Calculated results with some random noise added

rutile TiO2, Ge interstitial in charge state +4; approximate r2SCAN (remark: The test that the top is a first-order saddle didn't settle); migration barrier (along [0 0 1]) 0.5 eV